Output of a DFT surrogate for real and hypothetical materials (not calculations).

According to ML-DFT (r2SCAN), Ca2TaLi3 [Pbam, No. 55] has a mean sound speed of 2.44 km/s. According to ML-DFT (r2SCAN), BaCu(CO3)F2 [P63/m, No. 176] has a mean sound speed of 3.03 km/s. According to ML-r²SCAN+U, CaLaMnCrO6 [Pc, No. 7] has a mean sound speed of 4.77 km/s. According to ML-DFT (r2SCAN), Sc5Ga2Ge2 [Cmce, No. 64] has a mean sound speed of 3.38 km/s. At the ML-r²SCAN+rVV10 level, CaAl3CuSe4F4 [Pm, No. 6] shows a mean sound speed of 2.57 km/s. At the ML-DFT (r2SCAN) level, ScNi8Ag3As12 [R3m, No. 160] shows a mean sound speed of 2.37 km/s. At the ML-DFT (r2SCAN) level, Ca6AgIn2 [P42/mnm, No. 136] shows a mean sound speed of 2.74 km/s. According to ML-r²SCAN+rVV10, AlTaS4 [P2/m] has a mean sound speed of 2.45 km/s.